Estimates from a network trained on simulations for possibly hypothetical materials (not first-principles results).

Mg4Te3Se (R-3), Se on Mg's site, in the growth that favours it most; ML-r²SCAN+rVV10 with HSE06 band edges (remark: further charges may be stable); defect formation enthalpy with the Fermi energy at midgap 2.18 eV